Estimated by a model fitted to DFT

Formula	Symmetry	Case	Functional	Remark	Result
wurtzite GaN	-	nearest-neighbor pair of Y in place of one Ga atom and Cd replacing a Ga atom	ML-HSE06	shallow levels aren't counted	E_C − ε(+1/0) 3.19 eV
4H-SiC	P63mc	Br substituting for Si paired with O at a Si site	surrogate HSE06	-	binding energy, neutral complex from neutral partners 1.4 eV
InGaZnO4	P2/m	nearest-neighbor pair of an iron interstitial and beryllium substituting for indium, an ordered alloy	ML-HSE06	-	binding energy (positive if they attract) (between neutral defects) 3.31 eV
monoclinic Ga2O3	-	I_O-Mo_Ga complex	ML-estimated HSE06	shallow levels aren't counted	ε(+2/+1) referenced to the valence band edge 2.6 eV
SiO2	-	+3 state of interstitial Ga, α-quartz	surrogate r2SCAN	-	migration energy 0.2 eV
silicon	-	Ag on Si's site next to Te on Si's site	ML-HSE06	shallow levels aren't counted	transition level above valence band (+2/+1) 0.03 eV
hexagonal La2O3	-	Sc substituting for La immediately neighbouring the Ga_La substitutional defect	ML-predicted HSE06	-	binding energy (positive if they attract) (Ga_La(0) + Sc_La(+1) → Ga_La–Sc_La(+1)) 0.32 eV
tungstenite (WS2)	P63/mmc	1NN complex of the Mg_W substitutional defect with the Hf-on-W substitution	ML-estimated HSE06	-	energy lowering upon pairing, Hf_W(-1) + Mg_W(0) → Hf_W–Mg_W(-1) 0.93 eV
β-Si3N4	P63/m	Fe on Si's site next to Ta on Si's site	ML-estimated HSE06	shallow levels aren't counted	transition level below conduction band (-2/-3) 0.17 eV
monoclinic HfO2	-	B on the Hf site next to Li substituting for Hf	estimated HSE06	-	binding energy (positive if they attract) (Fermi level at the host's own trapped hole's level) 1.24 eV
α-Al2O3	-	C_O-N_i complex	estimated HSE06	-	Fermi-level-dependent binding energy at the valence band's top -1.98 eV
HfZrO4	Pc	complex of a Be_Zr substitution and Y replacing a Zr atom, an ordered alloy	ML-predicted HSE06	shallow levels aren't counted	depth of the -1/-3 level below the CBM 3.78 eV
diamond	-	Al on C's site next to Ba on C's site	ML-estimated HSE06	-	stabilization energy of the pair in Al_C(+1) + Ba_C(+2) → Al_C–Ba_C(+3) 4.53 eV
bixbyite In2O3	Ia-3	one F atom in place of a host O atom directly beside the Na-on-In substitution	surrogate HSE06	shallow levels aren't counted	thermodynamic 0/-1 level above the valence band 0.75 eV
GeO2	P42/mnm	Mn migration by the interstitial mechanism, rutile, charge +2	ML-estimated HSE06	-	migration barrier 0.44 eV
zinc-blende GaAs	-	O-on-As substitution paired with an extra Co atom between lattice sites at nearest-neighbour distance	estimated HSE06	-	binding energy with the Fermi level at the valence band's top -0.11 eV
monoclinic ZrO2	-	Sr atom occupying a Zr site paired with an extra, interstitial Zr atom	ML-HSE06	-	pair binding energy at total charge -2 0.52 eV
wurtzite AlN	-	Co atom at an interstitial site beside a vacancy on the Al site	ML-estimated HSE06	-	binding energy (positive if they attract) (Fermi level at mid-gap) 3.93 eV
InP	-	diffusing Pt interstitials with charge 0, zinc-blende	ML-estimated HSE06	-	migration enthalpy 0.74 eV
zinc-blende BAs	-	W on the B sublattice as a nearest neighbour of interstitial Be	ML-HSE06	shallow levels aren't counted	+1/0 thermodynamic level below the CBM 0.57 eV
tetragonal SrTiO3	-	Zn on Ti's site next to Zn on Ti's site	ML-predicted HSE06	shallow levels aren't counted	thermodynamic 0/-2 level above the valence band 0.89 eV
bixbyite Y2O3	-	Hf at a site normally held by Y immediately neighbouring a single Zn atom replacing Y	ML-estimated HSE06	-	binding energy for Hf_Y(-1) + Zn_Y(-1) → Hf_Y–Zn_Y(-2) 0.8 eV
bulk 2H-MoS2	-	interstitial Fe paired with an extra, interstitial Mn atom	ML-estimated HSE06	shallow levels aren't counted	position of the +3/+2 level above the VBM 0.41 eV
rhombohedral LaAlO3	-	complex of a Sr atom occupying a La site and a Zn_La substitution	ML-HSE06	-	binding energy of the -2 complex 0 eV
rutile (TiO2)	-	substitutional potassium on the titanium sublattice next to a hydrogen atom at an interstitial site	ML-predicted HSE06	-	binding energy at E_F = mid-gap 0.29 eV
h-BN	P63/mmc	Cl on N's site next to a vacancy of N	ML-HSE06	shallow levels aren't counted	+3/+2 level relative to the VBM 0.98 eV